formula  space group  theory  surface energy [J/m2]
(113) Ti$_{3}$N$_{5}$ surface  No. 123  ML-r2SCAN  0.9